Neither calculated nor measured, every value below is a machine-learned model's estimate of what the named method would find. Some random noise has been added.

The estimated r2SCAN+rVV10 number for the interfacial work of separation of scandium(0001) on TaN-terminated ε-TaN-structured tantalum nitride (0001) with 4.3 atoms/nm² of oxygen between them (remark: this method has passed no lab check, and failed one on pairs that react) is 5.0 J m-2.
The value we adopt for the estimated r2SCAN+rVV10 work of separation (relaxed, with the impurity staying on whichever surface gives the lower energy) of a film of tungsten(110) on niobium pentoxide (110) with 4.8 atoms of sulfur per square nanometre at the interface (remark: this method failed a lab check: a work of adhesion's change between two substrates) is 0.59 J m-2.
Entry for a layer of antimony(0001) on a substrate of ditantalum silicide (101) with boron at 3.1 atoms per nm² sandwiched between them (remark: this method has passed no lab check, and failed one on pairs that react): estimated r2SCAN+rVV10 relaxed work of adhesion = about 1.7 J m-2.
The table lists the estimated r²SCAN relaxed work of separation for the silver(001)-on-molybdenum diboride (10-14) interface carrying 8.6e14 atoms/cm² of boron (remark: not checked against measurements) as 1.58 J m-2.
Based on estimated r²SCAN, the work of adhesion (energy per area to part the interface into relaxed surfaces, leaving the impurity where the energy is lower) for the barium(110)/N-terminated Ti3AlN(001) stack with 7.4e14 atoms/cm² of carbon between the layers (remark: not checked against measurements) is estimated at about 1.62 J m-2.
Our estimated r²SCAN estimate of the relaxed interfacial work of separation for the ruthenium aluminide (110)/sodium chloride (110) interface with oxygen at a dose of 1.4e15 cm^-2 (remark: not checked against measurements) is 0.4 J m-2.
Modelling the lead(111)/niobium monoboride (010) interface after the addition of fluorine at a dose of 7.2e14 cm^-2 (remark: this method has passed no lab check, and failed one on pairs that react) with estimated r2SCAN+rVV10, one finds that the separation energy per unit area (after relaxation, impurity kept on the side that minimizes the energy) is about 1.04 J m-2.
Method: estimated r2SCAN+rVV10; property: work of separation (relaxed separated slabs minus the joined interface, per unit area, with the impurity on its preferred side); structure: the lead(111)/aluminum phosphate (10-12) boundary decorated with chlorine at a dose of 1.3e15 cm^-2 (remark: this method failed a lab check: a work of adhesion's change between two substrates); value: 0.1 J m-2.
In the case of antimony(0001) on ditantalum silicide (101) with 3.1 atoms/nm² of boron between them (remark: this method has passed no lab check, and failed one on pairs that react), the relaxed work of adhesion from estimated r2SCAN+rVV10 is 1.9 J m-2.
When the silver(111)/ZrO2-terminated barium zirconate (001) stack with 2.8 atoms/nm² of nitrogen between the layers (remark: this method failed a lab check: a work of adhesion's change between two substrates) is treated with estimated r2SCAN+rVV10, the relaxed work of separation is about 1.1 J m-2.
For the relaxed interfacial work of separation of CuPd(110) on Hf-terminated strontium hafnate (101) with fluorine at 2/3 monolayer coverage trapped beneath the film (remark: this method failed a lab check: a work of adhesion's change between two substrates), estimated r2SCAN+rVV10 yields 1.5 J m-2.
For a film of CuPd(110) on lanthanum aluminate (10-14) with hydrogen impurities at 7.4e14 cm⁻² at the interface (remark: not checked against measurements), the interfacial work of separation (both surfaces relaxed, impurity retained by the one that binds it more strongly) expected from estimated r²SCAN is about 0.97 J m-2.
Result for thallium(0001) in contact with TaN-terminated ε-TaN-structured tantalum nitride (11-21) across an interface containing sulfur at a coverage of 0.30 ML (remark: not checked against measurements), estimated r²SCAN level, separation energy per unit area (after relaxation, impurity kept on the side that minimizes the energy): 0.74 J m-2.
For tungsten(110) on lanthanum phosphate (010) with nitrogen at a coverage of 2/3 ML where the two meet (remark: not checked against measurements), we find the estimated r²SCAN work of separation after relaxation to be about 0.25 J m-2.
